Estimates, from a fitted model

Each compound, then its ML-estimated atomic volume [Å³/atom]
VCr2Ga is 13.19
Cu5Al9 is 14.77
SmH3Al0.05C2.95O6 is 10.33
Rb2Fe3Si4O12 is 14.11
Sr0.0768La0.8832FeO3 is 12.15
H9NbC4F2 is 9.21
CdAsH3O5 is 11.04
Bi0.87Sb0.13 (R-3m, No. 166) is 34.9
CuNiP2 is 13.79
Zn2GaAgTe4 is 28.8
NaAgTe is 25.6
Nd2ZnFeO6 (Pnma, No. 62) is 11.75
Ta2H10O3Cl8N4 (P21/c, No. 14) is 14.88
HgF9C4OCl2 is 15.31
Tb2ZnAs2 is 22.7
Ni(IO4)2 is 13.46
TeI6N2F4 is 29.4
Dy3GaMnSe7 is 23.5
Ga0.06As0.94H8N4Cl is 10.19
Mn0.95Ta0.05Ti2S2N2 is 14.20
Hg3H24RuBr6O12 is 12.44
Ti6La6O13N6 is 12.30
Ca2Cr2Cs2O9 is 17.95
Ni3AgF7 is 11.77